Estimates, from a fitted model

For each compound: ML-estimated lattice thermal conductivity [W/(m K)]; ML-estimated Young's modulus E [GPa]; ML-estimated enthalpy of formation from the elements [eV atom⁻¹]; ML-estimated thermal conductivity [W/(m K)]; ML-estimated fusion temperature [K]
K<sub>3</sub>Sn<sub>2</sub>Cl<sub>9</sub> 0.62 18.3 -1.63 0.79 624
KBaSb 0.95 31.4 -0.92 1.07 1302
SnBIr 9.3 173 -0.23 19.7 1530
Bi<sub>2</sub>TeFe 1.33 44.2 -0.09 3.00 819
YbCoSb 3.68 112 -0.69 3.90 1540
SrSb<sub>2</sub>Te<sub>4</sub> (R-3m) 0.69 46.6 -0.58 0.81 976
FeAlRu<sub>2</sub> 12.4 256 -0.32 24.6 1892
CsSe 0.55 17.1 -1.15 0.69 890
KAlS<sub>2</sub> 1.91 30.7 -1.56 2.34 1266
CeGeS4Tl 1.14 46.2 -1.22 0.82 1286
NiAsIr (F-43m) 6.5 163 -0.28 12.1 1459
RuGe<sub>0.03</sub>Sb<sub>2</sub>Te<sub>0.97</sub> 1.67 103 -0.30 2.57 1248
InPS 3.70 66 -0.48 2.57 1079
Ca<sub>3</sub>NbGe<sub>3</sub>BiP<sub>4</sub> 2.36 94 -0.73 5.4 1338
TaFe<sub>2</sub>Al 23.2 360 -0.37 19.2 2075
In<sub>3</sub>Ni 1.31 94 -0.17 28.1 825
Mn0.99Os0.01Sb2 (Pa-3) 1.80 84 -0.14 6.9 1019
CuIn0.84Al0.16Te2 3.67 53 -0.35 2.75 1069
Cu<sub>2</sub>EuSrTe<sub>4</sub> 1.01 46.9 -1.04 1.47 1214
Li2.24Ti0.0114In1.38Ag0.3686 1.71 51 -0.28 32.5 824
LaTeI 1.17 40.7 -1.76 0.97 1430
Rb<sub>2</sub>ZrSi<sub>2</sub>Se<sub>7</sub> 0.72 28.1 -1.14 0.69 1113
Sb<sub>2</sub>Rh<sub>3</sub>S<sub>2</sub> 2.85 126 -0.53 4.33 1333
CaRh<sub>2</sub>Ga<sub>2</sub> 4.32 94 -0.71 33.2 1398
V<sub>4</sub>O<sub>0.7</sub>S<sub>0.3</sub>F<sub>11</sub> (P1) 2.67 69 -3.08 2.03 1116
AgS8Sb5 0.85 37.1 -0.27 0.92 804
Cu2Ga0.2Ge0.8Se3 2.12 59 -0.33 1.66 1017
F<sub>7</sub>GaCl<sub>12</sub> 1.04 12.4 -0.85 1.12 244
SrMg<sub>2</sub>Bi<sub>2</sub> 4.03 59 -0.68 3.82 1251
Hf0.2Ge1.8Se3 1.05 34.2 -0.45 1.11 946
Ge<sub>2</sub>TeOs (Im-3) 3.64 121 -0.18 3.34 1371
MnAl<sub>6</sub>Ru 3.31 180 -0.36 7.7 1443